Estimates for ideal, clean interfaces

At the surrogate r2SCAN+rVV10 level, I-42d CuAlSe2(101) on Fm-3m ThO2(111) shows a work of separation of 0.67 J/m2.
At the surrogate r2SCAN+rVV10 level, the Au(110)/Ag2F(10-10) interface shows a work of separation of 1.66 J/m2.
At the surrogate r2SCAN+rVV10 level, the Os(0001)/MgF2(101) interface (remark: this method failed a lab check: work of separation) shows a work of separation of 0.92 J/m2.
At the surrogate r2SCAN+rVV10 level, the LuS(100)/ilmenite-type CaSnO3(10-14) interface (remark: this method failed a lab check: work of separation) shows a work of separation of 2.34 J/m2.
According to surrogate r2SCAN+rVV10, the Pd7Se4(010)/hexagonal YSi2(10-10) interface has a work of separation of 2.73 J/m2.
According to surrogate r2SCAN+rVV10, the AgScSe2(0001)/Pb3O4(110) interface has a work of separation of 0.8 J/m2.
According to surrogate r2SCAN+rVV10, the Ta2B(211)/Ba2SnO4(001) interface (remark: this method failed a lab check: work of separation) has a work of separation of 1.28 J/m2.
According to surrogate r2SCAN+rVV10, Im-3m Li(111) on I-42d CuBS2(103) (remark: this method failed a lab check: work of separation) has a work of separation of 1.53 J/m2.
According to surrogate r2SCAN+rVV10, the SrSn(010)/CoAl(110) interface has a work of separation of 1.39 J/m2.
At the surrogate r2SCAN+rVV10 level, the ZrN(100)/CaF2(111) interface (remark: this method failed a lab check: work of separation) shows a work of separation of 1.01 J/m2.
At the surrogate r2SCAN+rVV10 level, P4/mmm CoPt(101) on P63/mmc Lu(0001) shows a work of separation of 4.26 J/m2.
At the surrogate r2SCAN+rVV10 level, Pnnm Pd2B(101) on P42/mnm MoO2(101) shows a work of separation of 2.14 J/m2.
At the surrogate r2SCAN+rVV10 level, the Ir(100)/Bi12SiO20(100) interface (remark: this method failed a lab check: work of separation) shows a work of separation of 1.87 J/m2.
At the surrogate r2SCAN+rVV10 level, the PrPt2(111)/GaF3(0001) interface (remark: this method failed a lab check: work of separation) shows a work of separation of 3.03 J/m2.
At the surrogate r2SCAN+rVV10 level, the VIr3(100)/Au(110) interface shows a work of separation of 3.94 J/m2.
According to surrogate r2SCAN+rVV10, the Ta(110)/YN(100) interface (remark: this method failed a lab check: work of separation) has a work of separation of 2.38 J/m2.
According to surrogate r2SCAN+rVV10, the Mo5Si3(110)/Cu2CdSiTe4(110) interface (remark: this method failed a lab check: work of separation) has a work of separation of 2.19 J/m2.
According to surrogate r2SCAN+rVV10, Cmc21 BaZnF4(110) on P63/m Si3N4(10-10) has a work of separation of 1.71 J/m2.
According to surrogate r2SCAN+rVV10, Ca(111) on top of Al-terminated Ti2AlN(0001) (remark: this method has passed no lab check, and failed one on pairs that react) has a work of separation of 1.73 J/m2.
According to surrogate r2SCAN+rVV10, the AlGaAs2(100) [zincblende (110)]/CaSnF6(01-12) interface has a work of separation of 0.82 J/m2.
According to surrogate r2SCAN+rVV10, the SrRuO3(100)/HfIr3(110) interface has a work of separation of 3.13 J/m2.
At the surrogate r2SCAN+rVV10 level, the LaCuO3(11-20)/IrO2(100) interface shows a work of separation of 3.29 J/m2.
At the surrogate r2SCAN+rVV10 level, C2/m TaAs2(10-1) on P63mc BeO(10-10) (remark: this method failed a lab check: work of separation) shows a work of separation of 0.42 J/m2.
According to surrogate r2SCAN+rVV10, the β-Co(100)/V6C5(0001) interface has a work of separation of 5.41 J/m2.